Learned estimates of DFT results for materials that may not exist.

We ran ML-DFT (r2SCAN) on amorphous SiO₂-SrO-Al₂O₃ (molar ratio 63.4:29:7.5) (remark: a learned potential made the glass) and found that its formation energy is -3.09 eV/atom.

We ran ML-DFT (r2SCAN) on the (211) surface of SnMoO4 [I41/a] and found that its ionization potential is 6.42 eV.

We ran ML-DFT (r2SCAN) on an amorphous SiO₂/HfO₂ stack with an oxide layer whose cations are 50% silver and 50% praseodymium (remark: a learned potential made the glass; this method failed a lab check; the HfO2 is largely crystalline) and found that its threshold shift is -0.862 V.

When the (001) surface of LiMgAs [P4/nmm] is calculated with ML-DFT (r2SCAN), the ionization potential is 3.76 eV.

When the interface of GaAs₁₋ₓPₓ (x = 0.3125) with Si₁₋ₓGeₓ (x = 0.0625), strained to GaP (001) is calculated with ML-HSE06 with spin–orbit coupling (remark: this method failed a lab check), the hole barrier from the first layer into the second is 0.26 eV.

When amorphous Ga₂O₃-WO₃-SiO₂ (molar ratio 50.4:25.6:24.1) is calculated with ML-DFT (r2SCAN) (remark: a learned potential made the glass), the static dielectric constant is 8.8.

We ran ML-DFT (r2SCAN) on the (10-11) surface of Ti4V3CuNi2Rh4 [R-3m] and found that its surface energy is 2.32 J/m2.

We ran ML-HSE06 with spin–orbit coupling on the interface of HgSe with In₀.₅Al₀.₅As₀.₇₅Sb₀.₂₅, strained to InAs (110) (remark: this method failed a lab check) and found that its electron barrier from the first layer into the second is 0.98 eV.

When In₂ReRh [P4/mmm] is calculated with ML-DFT (r2SCAN), the plasma energy in r2SCAN is 4.59 eV.

When amorphous Al₀.₆Si₀.₄O₀.₉N₀.₅₃ is calculated with ML-DFT (r2SCAN) (remark: a learned potential made the glass), the formation energy is -2.28 eV/atom.

When Ac₄FeGe₃In₄ [Pm] is calculated with ML-DFT (r2SCAN), the resistivity at 300 K is 133 μΩ cm.

We ran ML-DFT (r2SCAN) on a La₃W/a-HfO₂ stack (remark: a learned potential made the glass; this method failed a lab check) and found that its effective work function is 3.28 eV.

When the interface of CdₓMg₁₋ₓTe (x = 0.125) with CdₓMg₁₋ₓTe (x = 0.125), strained to MgSe₀.₁₈₇₅Te₀.₈₁₂₅ (110) is calculated with ML-HSE06 with spin–orbit coupling (remark: this method failed a lab check), the hole barrier from the first layer into the second is -0.01 eV.

We ran ML-r2SCAN+rVV10 on Al₁₆Ba₇O₃₂Sn [P3] and found that its bulk modulus is 87 GPa.

When double-layer TiTeS is calculated with ML-r2SCAN+rVV10 (remark: this method failed a lab check), the work of separation is 0.319 J/m².

When ZrVSi on Ga₂AsP(110) is calculated with ML-DFT (r2SCAN), the interface energy is 0.23 J/m².